Estimated by a model fitted to DFT

1. monoclinic HfO2, Ta on Hf's site next to interstitial Co: ML-predicted HSE06 binding energy for Ta_Hf(+1) + Co_i(+3) → Ta_Hf–Co_i(+4) -0.56 eV